Surrogate-model predictions

2H-AlN, one La atom in place of a host Al atom and Mn at an interstitial site side by side by ML-predicted HSE06 (remark: shallow levels aren't counted) -> ε(+3/+2) referenced to the valence band edge 0.78 eV
wurtzite GaN, C atom occupying a Ga site paired with a Cu interstitial by ML-estimated HSE06 -> fixed-charge binding energy (q = +2) 0.85 eV
cubic Sc2O3, Cr interstitial next to one N atom in place of a host O atom by ML-predicted HSE06 -> neutral binding energy 2.88 eV
cubic BAs, Sn_B-H_i complex by ML-predicted HSE06 -> binding energy for Sn_B(+1) + H_i(-1) → Sn_B–H_i(0) 0.83 eV
zinc-blende GaAs, interstitial H next to interstitial Ni by ML-HSE06 -> binding energy of the neutral pair 0.71 eV
cubic BN, Se_N–V_N complex carrying total charge +2 by estimated r2SCAN -> migration barrier 7.18 eV
bixbyite In2O3, Be on In's site next to Mg on In's site by ML-predicted HSE06 -> binding energy (positive if they attract) (Be_In(+1) + Mg_In(0) → Be_In–Mg_In(+1)) 0.92 eV
zinc-blende AlAs, C occupying one Al site with F at an interstitial site as its nearest neighbour by estimated HSE06 (remark: shallow levels aren't counted) -> 0/-2 ionization level above the VBM 2.09 eV
HfZrO4 [Pc], nearest-neighbour configuration of Sb at a site normally held by Hf and Zr occupying one Hf site, an ordered alloy by ML-estimated HSE06 (remark: shallow levels aren't counted) -> -2/-3 ionization level above the VBM 5.5 eV
CaF2 [Fm-3m], Sn on the Ca site beside a Si_Ca substitution by ML-estimated HSE06 (remark: shallow levels aren't counted) -> energy of the 0/-2 transition above the valence band top 8.08 eV
α-Al2O3, S on O's site next to interstitial F by estimated HSE06 (remark: shallow levels aren't counted) -> transition level above valence band (+5/+3) 0.14 eV
SiC, Mo interstitial with charge +4, 3C by ML-predicted r2SCAN -> activation energy for migration 3.24 eV